# room-temperature ML-estimated linear coefficient of thermal expansion for Ti4.824Ta0.2Si2.504Al0.472
value = '9 ppm/°C'